Estimates for ideal, clean interfaces

Task: estimate the ML-predicted r²SCAN+rVV10 result for a hexagonal SrAg5(10-10)/cubic HfRu(110) junction.
Answer: ideal work of separation (W_sep) 2.44 J/m^2